Q: What does ML-r2SCAN give for Fe3Si on H-terminated diamond(001)?
A: The interfacial energy σ is 3.04 J/m^2.

Task: estimate the ML-r2SCAN result for the manganese vanadium tin germanide Mn2V2SnGe in #156.
Answer: incompressibility 86 GPa